A fitted model's guesses for real and hypothetical materials (not first-principles results).

We ran ML-r²SCAN+rVV10 on Hg2Ag4Ga2LaSbSe10 (#20) and found that its bulk modulus is 51 GPa.
When Pt4Ni3 (#146) is calculated with ML-DFT-r2SCAN, the bulk modulus is 231 GPa.
When Ca4O(TaO4)2 (P21) is calculated with ML-DFT-r2SCAN, the bulk modulus is 128 GPa.
We ran ML-DFT-r2SCAN on BaZn2GaSi (I-4m2) and found that its bulk modulus is 58 GPa.
When Ba4FeAs8Ru7 (#139) is calculated with ML-DFT-r2SCAN, the bulk modulus is 77 GPa.
When PuNpO6Br2 (#12) is calculated with ML-DFT-r2SCAN, the bulk modulus is 28 GPa.
When RbBeP (P63/mmc) is calculated with ML-DFT-r2SCAN, the bulk modulus is 46 GPa.
When Ru5Ir3Sb3 (#189) is calculated with ML-DFT-r2SCAN, the bulk modulus is 240 GPa.